Surrogate-model predictions

[ML-estimated r2SCAN] Pt in Fm-3m, Zn_Pt with a neighbouring V_Pt, fcc: kinetic barrier to long-range diffusion = 1.21 eV
[ML-predicted HSE06] cubic In2O3, 1NN complex of a single K atom replacing In with Na on the In sublattice (remark: shallow levels aren't counted): -2/-3 thermodynamic level (from VBM) = 1.91 eV
[surrogate HSE06] monoclinic HfO2, substitutional Al on the Hf sublattice next to a N atom at an interstitial site (remark: shallow levels aren't counted): transition level above valence band (+4/+2) = 0.43 eV
[ML-HSE06] α-quartz SiO2, Se_O-H_i pair: complex binding energy, Se_O(+1) + H_i(+1) → Se_O–H_i(+2) = -0.92 eV
[ML-predicted HSE06] 4H-SiC, Si on C's site next to a vacancy of Si (remark: shallow levels aren't counted): transition level above valence band (0/-1) = 1.48 eV
[ML-predicted HSE06] diamond cubic Si in Fd-3m, Se on Si's site next to interstitial Li: binding energy (positive if they attract) (Se_Si(0) + Li_i(+1) + e⁻ → Se_Si–Li_i(0)) = 0.54 eV
[surrogate HSE06] wurtzite AlN in P63mc, Sn on Al's site next to Zr on Al's site: binding energy (positive if they attract) (Sn_Al(-1) + Zr_Al(-1) → Sn_Al–Zr_Al(-2)) = 1.03 eV
[surrogate HSE06] cubic GaAs, nearest-neighbor pair of an extra, interstitial fluorine atom and a Na_Ga substitution: energy lowering upon pairing, Na_Ga(-2) + F_i(+1) → Na_Ga–F_i(-1) = 1.13 eV
[surrogate HSE06] wurtzite GaN, one Zr atom in place of a host Ga atom and Ta occupying one Ga site on neighbouring sites (remark: shallow levels aren't counted): +3/+2 level relative to the VBM = 1.96 eV
[ML-estimated HSE06] HfZrO4 in Pc, nearest-neighbour pair of a single Na atom replacing Hf and the Na-on-Zr substitution, an ordered alloy (remark: shallow levels aren't counted): transition level above valence band (-4/-6) = 2.34 eV
[ML-estimated HSE06] monoclinic ZrO2, complex of barium replacing a zirconium atom and a nitrogen atom at an interstitial site: pair binding energy (Ba_Zr(0) + N_i(+2) → Ba_Zr–N_i(+2)) = 1.01 eV
[ML-r2SCAN] Al2O3 in C2/m, Mg migration by the interstitial mechanism, θ-phase, charge 0: kinetic barrier to long-range diffusion = 0.53 eV